Estimates from a network trained on simulations for possibly hypothetical materials (not calculations):

[ML-r2SCAN on a learned potential's paths] PrMnB4 (Pbam, no. 55), Mn diffusion via vacancies, path: the easiest: migration barrier = 2.67 eV
[ML-r2SCAN on a learned potential's paths] GaAlAs2 (P-4m2, no. 115), Al diffusing interstitially, ion charge: 3, path: the easiest: migration barrier = 1.00 eV
[ML-r2SCAN on a learned potential's paths] K2Zr(AsO4)2 (P-3), Zr migration by the interstitial mechanism, charge: 2, path: the easiest: migration barrier = 1.77 eV
[ML-r2SCAN on a learned potential's paths] Pt3In (Pm-3m), Pt migration by the vacancy mechanism, path: the easiest: migration barrier = 1.40 eV
[ML-HSE06 on a learned potential's paths] Y6Sc5Al5O24 (P2_12_12_1, no. 19), O diffusion via vacancies, ion charge: -2, path: the easiest: migration barrier = 0.71 eV
[ML-HSE06 on a learned potential's paths] RbLiMo3O10 (Pnma, no. 62), Li diffusion via vacancies, ion charge: 1, path: the easiest: migration barrier = 1.16 eV
[ML-HSE06 on a learned potential's paths] MgSiN2 (magnesium silicon nitride) (Pna2_1, no. 33), Mg diffusing interstitially, ion charge: 2, path: the easiest: migration barrier = 0.48 eV
[ML-r2SCAN on a learned potential's paths] Sr5(AsO4)3F apatite, Sr diffusion via vacancies, ion charge: 2, path: the easiest: migration barrier = 1.50 eV
[ML-r2SCAN on a learned potential's paths] BiNbO4 (bismuth niobate) (P2/c, no. 13), O diffusion via vacancies, ion charge: -2, path: the easiest: migration barrier = 0.82 eV
[ML-r2SCAN on a learned potential's paths] Dy2ReC2 (Pnma, no. 62), C diffusion via vacancies, path: the easiest: migration barrier = 2.97 eV
[ML-HSE06 on a learned potential's paths] RbC6O3BrH2Cl2 (P-1, no. 2), Rb diffusing interstitially, ion charge: 1, path: the easiest: migration barrier = 0.47 eV
[ML-r2SCAN on a learned potential's paths] I3C4 (P4/mnc, no. 128), I diffusion via vacancies, path: the easiest: migration barrier = 0.88 eV
[ML-r2SCAN on a learned potential's paths] Hf9W4Se (P6_3/mmc, no. 194), Se diffusing interstitially, path: the easiest: migration barrier = 2.44 eV
[ML-r2SCAN on a learned potential's paths] AgZnF5 (C2/c), F migration by the vacancy mechanism, charge: -1, path: the easiest: migration barrier = 0.50 eV
[ML-r2SCAN+rVV10 on a learned potential's paths] SnB2S4 (Cccm, no. 66), S diffusion via vacancies, ion charge: -2, path: the easiest: migration barrier = 1.09 eV
[ML-HSE06 on a learned potential's paths] PtO (platinum monoxide) (Pbcm, no. 57), Pt diffusion via vacancies, ion charge: 2, path: the easiest: migration barrier = 1.82 eV
[ML-r2SCAN on a learned potential's paths] Pd3Cu2In (Cmmm, no. 65), Cu diffusing interstitially, path: the easiest: migration barrier = 0.25 eV
[ML-r2SCAN on a learned potential's paths] CdCa3Se4 (P3m1, no. 156), Ca diffusing interstitially, ion charge: 2, path: the easiest: migration barrier = 0.81 eV
[ML-r2SCAN on a learned potential's paths] Nb6Mo5Cu (Immm), Mo migration by the interstitial mechanism, path: the easiest: migration barrier = 0.40 eV
[ML-r2SCAN on a learned potential's paths] Ba42Be4Al8Cu15 (Immm, no. 71), Cu diffusion via vacancies, path: the easiest: migration barrier = 1.26 eV
[ML-r2SCAN on a learned potential's paths] HfTi6In (Amm2, no. 38), Ti diffusion via vacancies, path: the easiest: migration barrier = 0.67 eV
[ML-r2SCAN on a learned potential's paths] BaGe2NbN5 (P2_1, no. 4), Ba diffusion via vacancies, ion charge: 2, path: the easiest: migration barrier = 1.73 eV
[ML-r2SCAN on a learned potential's paths] SnZr3S6 (P4/mmm, no. 123), S diffusion via vacancies, path: the easiest: migration barrier = 1.25 eV
[ML-HSE06 on a learned potential's paths] Ca3Al3SbPb2O14 (P321, no. 150), Ca diffusion via vacancies, ion charge: 2, path: the easiest: migration barrier = 1.53 eV
[ML-r2SCAN on a learned potential's paths] GeCuIn2 (Cmcm, no. 63), Ge diffusion via vacancies, path: the easiest: migration barrier = 0.81 eV
[ML-HSE06 on a learned potential's paths] Cs2Zr(AsO4)2 (P-3, no. 147), Cs diffusion via vacancies, ion charge: 3, path: the easiest: migration barrier = 0.69 eV
[ML-r2SCAN on a learned potential's paths] Cu2CdSnS4 (CCdTS) (I-42m, no. 121), Cu diffusion via vacancies, ion charge: 1, path: the easiest: migration barrier = 1.14 eV
[ML-r2SCAN+U on a learned potential's paths] SrCo(SO4)2 (R-3, no. 148), Sr diffusion via vacancies, ion charge: 2, path: the easiest: migration barrier = 3.07 eV
[ML-r2SCAN on a learned potential's paths] Ti7MoC8 (Fm-3m, no. 225), C diffusion via vacancies, path: the easiest: migration barrier = 4.05 eV
[ML-r2SCAN on a learned potential's paths] Pd2HfO5 (R-3m), O migration by the vacancy mechanism, path: the easiest: migration barrier = 1.07 eV
[ML-r2SCAN on a learned potential's paths] TiGe (Fm-3m, no. 225), Ge diffusion via vacancies, path: the easiest: migration barrier = 0.87 eV
[ML-r2SCAN on a learned potential's paths] Ta5B6 (Cmmm), B migration by the vacancy mechanism, path: the easiest: migration barrier = 1.51 eV